Surrogate-model predictions

## P63/mmc Cr2AlC(0001) on P63/mmc SrCuAs(0001)
ML-r2SCAN+rVV10 results
remark: this method failed a lab check: work of separation
work of separation: 1.21 J/m²

## film of Im-3m W(111) on P21/c BaO2H2(001)
ML-r2SCAN+rVV10 results
remark: this method failed a lab check: work of separation
work of separation: 1.24 J/m²